Estimated by a model fitted to DFT

We ran estimated HSE on Pd on Si's site next to a vacancy of Si in diamond cubic Si (Fd-3m) and found that its binding energy (positive if they attract) (Fermi level at mid-gap) is 2.93 eV.
When the complex formed by Si-site Sb and Hf-site Fe in hafnon (hafnium silicate) is calculated with ML-predicted HSE, the binding energy (positive if they attract) (Fe_Hf(+1) + Sb_Si(+1) → Fe_Hf–Sb_Si(+2)) is -0.16 eV.
When Ta on Zr's site next to W on Zr's site in monoclinic ZrO2 (P21/c) is calculated with ML-HSE, the binding energy (positive if they attract) (Ta_Zr(+1) + W_Zr(+2) → Ta_Zr–W_Zr(+3)) is -0.18 eV.
We ran ML-predicted HSE on the complex formed by Ga-site Nb and Ga-site Ge in wurtzite gallium nitride and found that its binding energy (positive if they attract) (between neutral defects) is 0.08 eV.
We ran ML-predicted HSE on the complex formed by a F interstitial defect and Sn-site Fe in romarchite (tin monoxide) and found that its binding energy (positive if they attract) (Fe_Sn(0) + F_i(-1) → Fe_Sn–F_i(-1)) is 0.24 eV.
We ran surrogate HSE on the complex formed by a Bi substitutional and a Be substitutional in diamond (carbon) and found that its binding energy (positive if they attract) (Be_C(-1) + Bi_C(+1) → Be_C–Bi_C(0)) is 3.96 eV.
When the complex formed by Si-site S and Si-site Ga in 4H-silicon carbide is calculated with ML-estimated HSE, the binding energy (positive if they attract) (Ga_Si(-1) + S_Si(0) → Ga_Si–S_Si(-1)) is 0.21 eV.
When P on Ge's site next to interstitial N in α-quartz GeO2 (P3121) is calculated with ML-HSE, the binding energy (positive if they attract) (P_Ge(+1) + N_i(+1) → P_Ge–N_i(+2)) is -0.64 eV.